Estimates, from a fitted model

-- ML-estimated Debye temperature of CuAl₀.₂₇Ir₁.₇₃S₄ is 330 K
At ambient conditions the ML-estimated Debye temperature of LuSeBr is 130 kelvin.
Recall that the ML-estimated Debye temperature θ_D of Re2FeP is 360 K.
yeah LuRhCu₄ has an ML-estimated Debye temperature of 318 K
% Zr₂Ni₀.₈₄Fe₀.₁₆: ML-estimated Debye temperature θ_D = 199 kelvin
Answer: the room-temperature ML-estimated Debye temperature of Ba₄ZnCo₄P₆ is 347 K.
Students should remember that BaGdAgTe₃ has an ML-estimated Debye temperature θ_D of 170 K.
Re: ML-estimated θ_D of CaY₂FeO₅ [Immm]
It's 537 kelvin.